Surrogate-model predictions for materials that may not exist.

Task: estimate the ML-r2SCAN result for CsHf6O11N [C2/c].
Answer: estimated bandgap 4.27 eV

Task: estimate the ML-r2SCAN result for LaOs2 on GaN(10-10).
Answer: areal energy density of the interface 0.48 J/m^2

Task: estimate the ML-HSE06 result for a SrLaPSe(11-20) slab [R3m] (from the bulk band edges).
Answer: valence band maximum below the vacuum level 4.35 eV

Q: What does ML-r²SCAN with HSE06 band edges give for V_Te in Cr2(TeO3)2(TeO4) [P21/c] (remark: further charges may be stable)?
A: The acceptor ionization energy (−/0) is 1.46 eV.